Estimated by a model fitted to DFT

{"formula": "ZnS", "case": "-1 state of interstitial I atoms, zinc-blende", "xc": "ML-estimated r2SCAN", "migration energy [eV]": 0.65}
{"formula": "In2O3", "case": "0 state of Mo(In) diffusing via V(In), bixbyite", "xc": "ML-predicted r2SCAN", "migration enthalpy [eV]": 3.14}
{"formula": "wurtzite AlN", "case": "Nb_Al-N_i pair", "xc": "ML-estimated HSE06", "fixed-charge binding energy (q = -1) [eV]": 1.99}
{"formula": "baddeleyite-type HfO2", "case": "indium on the hafnium site next to lanthanum on the hafnium site", "xc": "ML-estimated HSE06", "binding energy with the Fermi level at the host's own trapped hole's level [eV]": 0.9}
{"formula": "β-Ga2O3", "sg": "C2/m", "case": "titanium on the gallium site next to a lithium interstitial", "xc": "surrogate HSE06", "binding energy (positive if they attract) (Ti_Ga(0) + Li_i(+1) → Ti_Ga–Li_i(+1)) [eV]": 0.03}
{"formula": "HfSiO4", "sg": "I41/amd", "case": "Be_Si-Sc_Si pair", "xc": "surrogate HSE06", "binding energy of the pair in charge state +2 [eV]": 1}
{"formula": "monoclinic ZrO2", "case": "complex of a single Mn interstitial and substitutional Cl on the O site at nearest-neighbour separation", "xc": "ML-HSE06", "remark": "shallow levels aren't counted", "+3/+2 charge-state transition energy above the VBM [eV]": 2.45}
{"formula": "cuprite Cu2O", "case": "Ag on Cu's site next to interstitial H", "xc": "estimated HSE06", "remark": "shallow levels aren't counted", "ε(+1/0) above the valence band maximum [eV]": 0.81}